Q: What does ML-r2SCAN give for MnGa15Cu3Rh17 (space group #67)?
A: The lowest plasmon is 19 eV.

Task: estimate the ML-r2SCAN result for tungsten difluoride dioxide (space group #9).
Answer: r2SCAN gap without the coupling 3.2 eV

Q: What does ML-r²SCAN shifted to the HSE06 gap give for SrMoSe4 (space group #63)?
A: The refractive index at 589 nm (along c) is 3.5.

Q: What does ML-r2SCAN give for disodium oxide (space group #225)?
A: The electron polaron binding is 113 meV.

Task: estimate the ML-r²SCAN + spin-orbit coupling result for Sr(HF2)2 (space group Fddd).
Answer: valence spin splitting 0.0 meV

Q: What does ML-r2SCAN give for Gd4InO2 (space group Cmcm)?
A: The rms Fermi velocity is 3.0 ×10⁵ m/s.

Q: What does ML-r2SCAN give for lithium strontium orthosilicate (space group #31)?
A: The largest harvesting figure is 8.4 GPa.

Q: What does ML-r2SCAN give for BaNi3O5 (space group P21/m)?
A: The volume is 12 Å³ per atom.

Q: What does ML-r²SCAN+rVV10 with HSE06 band edges give for an iodine-on-tellurium substitution in HgBeTe2 (space group #122) (growth conditions giving the lowest defect formation energy) (remark: further charges may be stable)?
A: The formation energy with Fermi level at valence band top (charge 0) is 1.8 eV.

Task: estimate the ML-r2SCAN result for NaMgSbS3 (space group #2).
Answer: electron polaron binding 59 meV

Task: estimate the ML-r2SCAN result for BaMoO4 (space group I41/a).
Answer: electron mass (in the ab plane) 2.3 m_e

Task: estimate the ML-r2SCAN result for SrMn2Si2 (space group #139).
Answer: Poisson ratio 0.17

Task: estimate the ML-r2SCAN result for OCa2Si6 (space group #12).
Answer: mean interband ε2 from 800 to 2500 nm 5

Task: estimate the ML-r2SCAN result for Zr2Te5 (space group P63/mmc).
Answer: elastic constant (C33) 54 GPa

Q: What does ML-r²SCAN+U give for FeIn2RuO8 (space group #65) (at a temperature of 300 K)?
A: The four phonon percent of heat carrying phonons scattering is 9.

Task: estimate the ML-r2SCAN result for GeBiSe (space group #14).
Answer: distance to the next conduction band 0.1 eV